compound	space group	method	average electron effective mass [m_e]
PbBi₂F₈	No. 12	ML-DFT-r2SCAN	1.20
ordered Cs₀.₅Li₀.₅CaHfF₇	No. 115	ML-DFT-r2SCAN	2.49
TaVO4F2	P1	ML-DFT-r2SCAN	1.44
Al2Se2S	Cc	ML-r2SCAN+rVV10	0.38
SrAl₂H₈	No. 71	ML-DFT-r2SCAN	0.56
SrHg(SeO₄)₂	No. 5	ML-DFT-r2SCAN	0.54
ordered Cs₀.₅Rb₀.₅CuO	No. 11	ML-r2SCAN+rVV10	0.81
LiNbO3	Amm2	ML-DFT-r2SCAN	0.61
Cs₂CoS₂	No. 72	ML-r2SCAN+rVV10	7.2
Ba₈AgBi₅	No. 82	ML-r2SCAN+rVV10	1.69
Sr3ScNb3O12	R3	ML-DFT-r2SCAN	1.62
Rb₂MgCl₈	No. 12	ML-r2SCAN+rVV10	1.83